Estimates from a network trained on simulations for possibly hypothetical materials (not calculations)

| compound | symmetry | system | method | remark | result |
|---|---|---|---|---|---|
| Ga2OF4 | Pc | - | ML-r²SCAN | - | bulk modulus 98 GPa |
| Ru9Ni2Mn4Hf2 | C2 | - | ML-r²SCAN | - | bulk modulus 214 GPa |
| Ce(111) on HfC(001) (rock salt structure) | - | - | ML-r²SCAN+rVV10 | this method failed a lab check | work of separation 2.5 J/m² |
| LiK7Te | P-6m2 | - | ML-r²SCAN | - | plasma frequency 3.1 eV |
| Mg3MnIn3Ag | P4/nmm | - | ML-optB86b-vdW | - | predicted band gap 0.0 eV |
| Al in Ta at 400 K | - | - | ML-r²SCAN | - | free energy of segregation to grain boundaries -0.6 eV |
| Sc17Nb2 | R-3m | - | ML-r²SCAN | - | formation energy 0.1 eV per atom |
| MgSiAs2 | I-42d | Ir on Mg's site | ML-r²SCAN with HSE06 band edges | further charges may be stable | transition level above valence band (0/-1) 1.1 eV |